Estimates for ideal, clean interfaces

Formula; Functional; Remark; Work of separation (WoS) [J m⁻²]
CdSnAs2(110) covered by LaGa2(10-12); ML-r2SCAN+rVV10; this method failed a lab check: work of separation; 1.92